These calculated values have been blurred a little, so none is exact.

The approximate r²SCAN result for the segregation energy (from the interior of GaSb) of the InAs/GaSb(001) heterojunction with an interfacial Bi_Sb defect (2D concentration of 1.33×10¹⁴ atoms per cm²) is 0.04 eV.
Property: transition level above valence band (+1/0); system: Si(Hf) in HfZrO₄ (No. 7, alloy with ordered site occupancy); approximate PBE0 value: about 1.4 eV.
The short answer is that the approximate r²SCAN metastable transition level above valence band (+1/0) for the (F(O)–Al(Mg)) defect complex in MgO is 5.2 eV.
When the Cd-for-Al or Cd-for-Ga substitution at the heterointerface of Al₀.₂₅Ga₀.₇₅N on (0001)-oriented GaN (2D concentration of 2.85×10¹⁴ atoms per cm²) is treated with approximate r²SCAN, the partition energy (inside Al0.25Ga0.75N less inside GaN) is about 0.0 eV.
For the Fe-for-Al or Fe-for-Ga substitution at the heterointerface of AlN on (0001)-oriented GaN (2D concentration of 2.85×10¹⁴ atoms per cm²), the segregation energy (from the interior of GaN) at the approximate HSE level of theory is about -0.1 eV.
The approximate HSE data give the binding energy (positive if they attract) (between neutral defects) for the (Zn(In)–Cd(In)) defect complex in InP (remark: the host may rearrange around Cd_In–Zn_In(0)) as 0.25 eV.
The approximate HSE prediction for the top of the highest hop in which the guest moves of diffusion of the Si(Zr)-V(Zr) complex in monoclinic ZrO₂ (q = -4) is 4.3 eV.
For reference, the approximate r2SCAN+rVV10 with HSE06 band edges conduction offset (film less substrate) for P41212 TeO2(110) on Fm-3m CaF2(111) is about -2.5 eV.
Going by approximate r²SCAN, the transition level above valence band (0/-1) for the (V(O)–F(O)) defect complex in cubic Sc₂O₃ (No. 206) should be about 4.1 eV.
Approximate PBE0 puts the transition level above valence band (-1/-2) for the (V(In)–Si(Ga)) defect complex in InGaZnO₄ (No. 10, alloy with ordered site occupancy) (remark: Si_Ga–v_In can rearrange into a lower defect) at 1.05 eV.
